These calculated values have been blurred a little, so none is exact

* 4H-silicon carbide, C self-interstitial adjacent to a C self-interstitial: approximate HSE06 hybrid DFT transition level above valence band (+1/0) 0.25 eV
* orthorhombic hafnium oxide (space group Pca2_1, #29), substitutional Ti impurity at the Hf site adjacent to an O self-interstitial: approximate HSE06 hybrid DFT transition level above valence band (-3/-4) 5.27 eV